| Formula | Space group | Functional | Estimated band gap [eV] |
|---|---|---|---|
| Ba4Cl4H2S | Cmc2_1, #36 | ML-HSE | 4.43 |